Estimates for ideal, clean interfaces

* film of cubic LaRh2(111) on hexagonal Pd2Si(11-21): surrogate r²SCAN+rVV10 work of separation 3.07 J/m²
* P6/mmm YGa2(0001) on Cmcm SnSe(010): surrogate r²SCAN+rVV10 (remark: this method failed a lab check: work of separation) work of separation 1.67 J/m²
* Pnnm NiSb2(010) on I4/mmm Ca2ZnN2(001): surrogate r²SCAN+rVV10 (remark: this method failed a lab check: work of separation) work of separation 0.72 J/m²
* film of hexagonal TaB2(0001) on bcc Nb(110): surrogate r²SCAN+rVV10 work of separation 6.13 J/m²
* Im-3m V(100) on Pm-3m BaNbO3(100): surrogate r²SCAN+rVV10 work of separation 4.21 J/m²
* R-3m CaUO4(01-12) on P-4m2 AlInP2(001) [zincblende (100)]: surrogate r²SCAN+rVV10 work of separation 0.64 J/m²
* film of tetragonal MgF2(100) on 2H-AgAlO2(10-10): surrogate r²SCAN+rVV10 work of separation 0.43 J/m²
* Na(110) in contact with MgTiO3(0001): surrogate r²SCAN+rVV10 (remark: this method failed a lab check: a work of adhesion's change between two substrates) work of separation 1.02 J/m²
* film of fcc Au(111) on hexagonal Re(0001): surrogate r²SCAN+rVV10 work of separation 3.16 J/m²
* film of fcc Cu(100) on cubic LaRu2(110): surrogate r²SCAN+rVV10 work of separation 3.19 J/m²
* P63/mmc Ti(0001) on I4/mmm SrGa4(112): surrogate r²SCAN+rVV10 work of separation 2.76 J/m²
* Pd(001) in contact with YB-terminated YB2(11−21): surrogate r²SCAN+rVV10 (remark: this method has passed no lab check, and failed one on pairs that react) work of separation 4.01 J/m²